Values estimated by a neural network for real and hypothetical materials (not simulated directly)

the Ga(010)–single-layer GeSe interface was studied in ML-r2SCAN+rVV10, where its work of adhesion W_adh for rigid separation equals 1.20 J m-2.

Within ML-r2SCAN+rVV10, the In(001)–single-layer SnS₂ interface is found to have a work of adhesion W_adh for rigid separation of 0.86 J m-2.